Learned estimates of DFT results for real and hypothetical materials (not simulated directly):

formula	space group	theory	result
triclinic Pu6ZnSbO12	#1	ML-DFT-r2SCAN	ρ(300 K) 141 uOhm cm
tetragonal RuMgLa2Ba	#123	ML-DFT-r2SCAN	estimated bandgap energy 0.00 eV